Compound	Symmetry	System	Method	Remark	Result
CsNbB2O6	Pmn21	Ca on Cs's site	ML-r2SCAN with HSE06 band edges	further charges may be stable	(+1/0) CTL above the VBM 4.0 eV
Sc₅Pd₂Ga₄	Pbam	(041) surface	ML-DFT-r2SCAN	-	surface energy 1.4 J/m²
GeSbS	Pnna	temperature: 300	ML-r2SCAN+rVV10	-	lattice contribution to the thermal conductivity at 300 K (directional average, single isotope per element, r2SCAN + BTE) 2.6 W m⁻¹ K⁻¹
amorphous Ge11Sb16Ga9Se64	-	-	an ML model of a learned potential	-	dens. 4.7 g/cm3
YAg₃P₂S₈	C2/c	(001) surface, from the bulk band edges	ML-DFT-HSE06	-	IP 6.6 eV
Rb₄Na₂BiSb	P6̄m2	temperature: 300	ML-r2SCAN+rVV10	-	lattice contribution to the thermal conductivity at 300 K (directional average, single isotope per element, r2SCAN + BTE) 0.6 W m⁻¹ K⁻¹
Ca₂MnI₆	Cc	-	ML-r2SCAN+U+rVV10	-	hole mass 2.9 m_e
AlSi₃N₅	R3̄c	H in an interstitial position (Hᵢ)	ML-DFT-HSE06	further charges may be stable	(+1/0) CTL above the VBM 3.1 eV
NaTlRuCl₆	C2	-	ML-r2SCAN+rVV10 and HSE06	-	high-frequency dielectric constant 3.9
BaYNi₂Pd₄	Fmmm	-	ML-DFT-r2SCAN	-	estimated E_gap 0.0 eV
Al₈ZnNi₄Pd₃Pt₁₆	R3̄m	-	ML-DFT-r2SCAN	-	ωp 3.4 eV
Na₂ClBr₃	Cmc2₁	-	ML-DFT-HSE06	-	estimated E_gap 2.8 eV
wurtzite-derived Zn₃MoN₄	-	(100) surface	an ML model of the study of adsorption in HSE06 (starting from r2SCAN's structures)	-	adsorption energy E_ads of CO calculated with the HSE06 hybrid functional -0.5 eV
AcTaRu	Imma	(211) surface	ML-DFT-r2SCAN	-	surface energy 1.3 J/m²
A15 Mo	-	dilute Fe dopant	ML-DFT-r2SCAN	-	heat of solution with respect to the pure elemental solute 0.4 eV
Fe (110) on a B-type pentoxide-type Ta₂O₅ (110) substrate	-	-	ML-r2SCAN+rVV10	this method failed a lab check	interfacial work of separation 1.6 J/m²
body-centered cubic Li (110)/orthorhombic InGaN₂ (010) [wurtzite (10-10)]	-	-	ML-r2SCAN+rVV10 with HSE06 band edges	this method failed a lab check	electron injection barrier 0.0 eV
Ti (0001) on an orthorhombic perovskite-type CaTiO₃ (001) substrate	-	-	ML-r2SCAN+rVV10	this method failed a lab check	interfacial work of separation 2.8 J/m²
NaCaP	Pnma	-	ML-GW (G0W0@r2SCAN)	-	estimated E_gap 2.9 eV
KRb₃Br₄	Cmmm	-	ML-r2SCAN+rVV10	-	estimated E_gap 4.9 eV
cubic InP (100)/chalcopyrite MgGeAs₂ (100)	-	-	ML-r2SCAN+rVV10 with HSE06 band edges	-	valence band offset ΔEv (positive if lower in MgGeAs₂) -0.2 eV
Pr8B7Cl7	P-1	-	ML-DFT-PBEsol	-	compression modulus 48 GPa
NdC₆N₉	Cmcm	-	ML-DFT-r2SCAN	-	modulus of elasticity in shear 13 GPa
Sr₄RuPt	C2	(131) surface	ML-DFT-r2SCAN	-	surface energy 0.5 J/m²